Learned estimates of DFT results for possibly hypothetical materials (not calculations).

compound  method  remark  separation work [J/m²]
P42/mnm RuO2(101) on P63/mmc MoS2(0001)  ML-r²SCAN+rVV10  this method failed a lab check  0.44
P63/mmc WSe2(0001) on Pnma SrHfO3(010)  ML-r²SCAN+rVV10  this method failed a lab check  0.49